Task: estimate the ML-r2SCAN+rVV10 result for the single-layer SnO/V(110) interface.
Answer: ideal work of separation (unrelaxed) 1.79 J/m²

Q: What does ML-r2SCAN+rVV10 give for two-layer (BrO)₂TeO₄ (remark: this method failed a lab check)?
A: The work of adhesion is 0.318 J/m².

Task: estimate the ML-HSE06 hybrid DFT result for the (102) surface plane of KCuMgS₂ in P1̄, no. 2 (from the bulk band edges).
Answer: ionization potential 4.67 eV

Q: What does ML-r2SCAN+U give for a neutral O vacancy in Li11Zn4O16 in P1 (O-rich)?
A: The E_form is -0.05 eV.

Q: What does ML-r2SCAN+rVV10 with HSE06 band edges give for cubic LaZn(100)/scheelite CaWO₄(001) (remark: this method failed a lab check)?
A: The n-type SBH is 0.58 eV.

Task: estimate the ML-r2SCAN meta-GGA result for Ba dissolved in Pt at 750 K.
Answer: free energy of grain boundary segregation -1.93 eV

Q: What does ML-HSE06+SOC give for the Si₁₋ₓGeₓ (x = 0.75)/Si₁₋ₓGeₓ (x = 0.4375) interface, coherently strained to (001)-oriented Si (remark: this method failed a lab check)?
A: The conduction band offset (Si₀.₅₆₂₅Ge₀.₄₃₇₅ relative to Si₀.₂₅Ge₀.₇₅) is -0.12 eV.

Task: estimate the ML-r2SCAN meta-GGA result for the HfO₂/Zr₃Os interface (remark: a learned potential made the glass; this method failed a lab check).
Answer: effective work function 3.48 eV